About these data: all values are estimated by a machine-learned model of the named method and are neither calculated nor measured. Some random noise has been added.

For substitutional Se located at the Ge(001)/VIr3 (relaxed from COD 1538096) boundary (remark: an idealized interface), the solute segregation energy (energy with the dopant at its preferred interface site less that with it in the semiconductor) at the surrogate r2SCAN level of theory is -1.9 eV.
Property: interface segregation energy; system: the H interstitial at the interface of Si(110) with an overlayer of Er (remark: an idealized interface); surrogate r2SCAN value: -2.42 eV.
Evaluating the interface segregation energy (referenced to the dopant inside the semiconductor, negative if the best interface site attracts it) for P substituting for Si at the Ag3Sb (relaxed from COD 1510041)/Si(111) interface (remark: an idealized interface) with surrogate r2SCAN gives -0.8 eV.
Method: surrogate r2SCAN; property: bulk-to-interface transfer energy (dopant energy at the best interface site minus that in the semiconductor); structure: substitutional Al at the interface of amorphous Al2Mg2O5 on Si(001) (remark: an idealized interface; a learned potential made the glass); value: about -1.0 eV.
Entry for the Zn-on-Si substitution at the Ni2Ge/Si(110) interface (remark: an idealized interface): surrogate r2SCAN bulk-to-interface segregation energy = -1.8 eV.
